Surrogate-model predictions

* corundum (Al2O3), pair made of Fe at an interstitial site and vanadium at an interstitial site: estimated hybrid DFT (HSE06) (remark: shallow levels aren't counted) (0/1+) defect level above the top of the valence band 6.25 eV
* wurtzite GaN (P63mc), complex of a single C interstitial and one P atom in place of a host N atom at nearest-neighbour separation: estimated HSE06 (remark: shallow levels aren't counted) transition level above valence band (+1/0) 1.95 eV